Surrogate-model predictions

Crystal & Theory & Remark & Result \\
\hline
Al(111) on a RuO2(101) substrate & estimated r2SCAN+rVV10 & this method has passed no lab check, and failed one on pairs that react & reversible work per unit area to separate the interface into two free surfaces 3.82 J/m^2 \\
cubic TbHg(110)/cubic LaN(100) & estimated r2SCAN+rVV10 & this method failed a lab check: work of separation & work per unit area to separate the interface into two free surfaces 1.55 J/m^2 \\
Sn(100) on BeAl2O4(101) (olivine structure) & estimated r2SCAN+rVV10 & this method failed a lab check: a work of adhesion's change between two substrates & reversible work per unit area to separate the interface into two free surfaces 0.65 J/m^2 \\
trigonal Ag2F(10-10)/trigonal Ag2BaS2(10-11) & estimated r2SCAN+rVV10 & this method failed a lab check: work of separation & work per unit area to separate the interface into two free surfaces 1.03 J/m^2 \\